ML estimates for possibly hypothetical materials

ML-r²SCAN+rVV10 with HSE06 band edges predicts that P42/mnm MgF2(110) on F-43m AlAs(110) has a valence band offset E_v(MgF2) − E_v(AlAs) of -6.36 eV. ML-HSE06 + SOC gives the interface of Hg0.3125Cd0.6875Te with CdTe, coherently strained to (001)-oriented CdSe0.3125Te0.6875 (remark: this method failed a lab check) a valence band offset E_v(Hg0.3125Cd0.6875Te) − E_v(CdTe) of 0.18 eV. ML-r2SCAN gives tetragonal RbAg3Li12Si4O16 [I4/m] an estimated E_gap of 3.03 eV. ML-r2SCAN gives orthorhombic KSO3·H2O [P212121] (remark: without LO-TO splitting) a maximum zone-center phonon frequency (no LO-TO splitting) of 3511 cm⁻¹. ML-r2SCAN gives monoclinic Sr2Al2SiO7 [P21] a shear modulus of 56 GPa. ML-r²SCAN+rVV10 predicts that a single Cu ↔ O site swap in triclinic C32H28Cu2N4O12 [P-1] (charge: 0) has a site-exchange energy for two neighboring atoms of 3.39 eV. ML-PBEsol predicts that YZrN2 [R-3m] has a shear modulus of 157 GPa. ML-RPBE predicts that a (011) slab of orthorhombic CuGe [Pnma] has a ΔE_CO* (RPBE) of -0.19 eV.